## C6H5Br3LiNO5Ru in P-1
ML-DFT-HSE06 results
estimated energy band gap: 2.92 eV

## Ca2CuLaSe4 in Cmcm
ML-DFT-HSE06 results
estimated energy band gap: 1.71 eV

## C32H30Cu2N6O6 in P-1
ML-DFT-HSE06 results
estimated energy band gap: 3.48 eV

## CaNiO2 in Pmn2_1
ML-DFT-HSE06 results
estimated energy band gap: 3.86 eV

## BaBeO2 in R-3m
ML-DD-r²SCANH results
estimated energy band gap: 6.14 eV

## B4BiCa2Ga2NdO14 in R-3m
ML-DFT-HSE06 results
remark: 4f levels left out
estimated energy band gap: 5.16 eV

## C12H11BrSb4O2Pb in C2/m
ML-DFT-HSE06 results
estimated energy band gap: 2.44 eV

## Cu2GaTe3 in Cc
ML-DFT-HSE06 results
estimated energy band gap: 0.00 eV

## In2PtSbSiSn2 in P-6m2
ML-DFT-HSE06 results
estimated energy band gap: 0.00 eV

## Ge6P3As in R3m
ML-HSE06+D3 results
estimated energy band gap: 0.55 eV

## BHg23Mg8PSe31 in Cm
ML-HSEsol results
estimated energy band gap: 0.62 eV

## Be2MgTe5Zn2 in P1
ML-DFT-HSE06 results
estimated energy band gap: 2.91 eV

## Nb3OSc in P4/mmm
ML-DFT-HSE06 results
estimated energy band gap: 0.00 eV

## Br4I2NpTl2 in P-1
ML-DFT-HSE06 results
estimated energy band gap: 2.35 eV

## In4La4Sb7Se11 in R-3m
ML-DFT-HSE06 results
estimated energy band gap: 0.00 eV

## O8Pb6Si in P6_3mc
ML-G0W0 with spin-orbit coupling results
estimated energy band gap: 3.57 eV